Ag<sub>4</sub>Au<sub>6</sub>Mg<sub>5</sub>Rh<sub>5</sub> [P4/mmm] by ML-r²SCAN -> bulk modulus B 134 GPa
CdCuO<sub>3</sub>Ra [C2/m] by ML-r²SCAN -> bulk modulus B 88 GPa
Hf3Zr3AuSb2 [P-62m] by ML-r²SCAN -> bulk modulus B 126 GPa
OSb<sub>3</sub> [P-31m] by ML-r²SCAN -> bulk modulus B 29 GPa
Au<sub>3</sub>Ce<sub>6</sub>Cu<sub>3</sub>Sn<sub>14</sub> [P2/m] by ML-r²SCAN -> bulk modulus B 69 GPa
Ir<sub>3</sub>W [Pm-3m] by ML-r²SCAN -> bulk modulus B 329 GPa
GeLa<sub>4</sub>SnTe<sub>2</sub> [I-4m2] by ML-r2SCAN+rVV10 -> bulk modulus B 56 GPa
C<sub>4</sub>NbScTa<sub>2</sub> [P2/m] by ML-r²SCAN -> bulk modulus B 284 GPa
CuGa<sub>4</sub>InMg<sub>2</sub> [P2/c] by ML-r²SCAN -> bulk modulus B 60 GPa
C<sub>38</sub>H<sub>36</sub> [P-1] by ML-r2SCAN+rVV10 -> bulk modulus B 11 GPa
EuGeO [P4/nmm] by ML-r²SCAN -> bulk modulus B 67 GPa
Co<sub>5</sub>Mo<sub>3</sub>ScTa [Pc] by ML-r²SCAN -> bulk modulus B 199 GPa